Values estimated by a neural network for possibly hypothetical materials (not calculations).

Formula & Space group & Case & Functional & Remark & Result \\
\hline
HfGe11S24 & R3m, No. 160 & - & ML-r²SCAN & - & predicted energy band gap 0.9 eV \\
Mn2Au(001) [I4/mmm] on a ZrTe5(010) [Cmcm] substrate & - & - & ML-r²SCAN+rVV10 & this method failed a lab check & work of separation W_sep 1.3 J m⁻² \\
AgAuNdGaTe4 & I-4 & Au vacancy & ML-r²SCAN+rVV10 with HSE06 band edges & further charges may be stable; 4f levels left out & (-/0) charge transition level above the VBM 0.0 eV \\
Ti2AlC/Ge(110) interface & - & - & ML-r²SCAN with HSE06 band edges & this method failed a lab check & electron barrier height 0.4 eV \\